formula & space group & system & method & result \\
\hline
BaCu8P4 & I4/m & (130) surface & ML-r2SCAN & surface energy 0.80 J/m2 \\
monoclinic CLa$_2$P$_2$Rh$_2$ & C2/m & - & ML-HSE06 & estimated band gap 0.00 eV \\
MnS & P3m1 & - & ML-r2SCAN & static permittivity 8.2 \\
LaZrAs2 & R-3m & - & ML-PBEsol+SOC & phonon-limited resistivity at 300 K 26.4 μΩ cm \\